Estimated by a model fitted to DFT

cubic ScNiSb (110) with a hexagonal Nb3Te4 (10-10) overlayer; ML-predicted r²SCAN+rVV10 (remark: this method failed a lab check: work of separation); work of separation: 1.28 J/m^2
Fm-3m Ag(110) on Pnma Nb2C(011); ML-predicted r²SCAN+rVV10; work of separation: 2.38 J/m^2
P63/mmc Ta2GaC(0001) on Fd-3m YIr2(110); ML-predicted r²SCAN+rVV10; work of separation: 5.32 J/m^2
Bi (0001) on AlN (11−20); ML-predicted r²SCAN+rVV10 (remark: this method failed its lab check); work of separation: 0.5 J/m^2
trigonal Ho2O2Se (0001) with a CsCl-type LiTl (110) overlayer; ML-predicted r²SCAN+rVV10 (remark: this method failed a lab check: work of separation); work of separation: 0.85 J/m^2
cubic TiNiSn (110) with a hexagonal Zr5Al3C (10-10) overlayer; ML-predicted r²SCAN+rVV10 (remark: this method failed a lab check: work of separation); work of separation: 3.11 J/m^2
wolframite InNbO4 (110) with a β-BaCu4S3 (010) overlayer; ML-predicted r²SCAN+rVV10; work of separation: 1.01 J/m^2
wurtz-stannite AgCd2GaS4 (010) with a tetragonal WSi2 (101) overlayer; ML-predicted r²SCAN+rVV10 (remark: this method failed a lab check: work of separation); work of separation: 1.26 J/m^2